Estimates, from a fitted model

# ML-estimated bulk modulus B [GPa]; ML-estimated Young's modulus E [GPa]; ML-estimated shear modulus μ [gigapascals]
Y$_2$C$_2$O$_7$ (space group Fd-3m) is 122, 154, 60
ZrC$_2$ is 193, 277, 110
PbC$_4$N$_5$ is 42.7, 53, 22
SiC$_{1.017}$B$_{0.0141}$Se$_{0.0009}$ is 212, 425, 180
NaCa(RuS$_3$)$_2$ is 66, 80, 31
HoMo$_2$ is 150, 129, 48
Sc$_2$Fe$_4$O$_9$ is 181, 203, 76
GdInCuI$_2$Br is 24.8, 31.7, 12
CaSn$_3$Cl$_2$Br$_6$ is 20.9, 23.4, 9
BaZn(SiO3)2 is 75, 104, 42
CuRh is 191, 188, 69
CeP$_2$Rh$_2$ is 147, 200, 76
Ti0.26Nb0.74C is 287, 496, 210
cesium ozonide is 15.9, 16.8, 6.2
HoNiGa$_3$ is 99, 135, 52
HfLu is 70, 96, 37
Ta$_2$Al (space group P6$_3$/mmc) is 184, 251, 100
KSrSb2AsO7 is 36.2, 52, 20
Ta$_{0.26}$W$_{0.74}$B is 345, 542, 220
Ni2NbP is 215, 242, 90
Mn$_{0.94}$Ta$_{0.06}$ is 143, 208, 90
ZrNb2 is 139, 65, 24
ReH$_{22}$ is 4.84, 9.5, 3.8
VNbCr$_2$O$_8$ is 118, 194, 77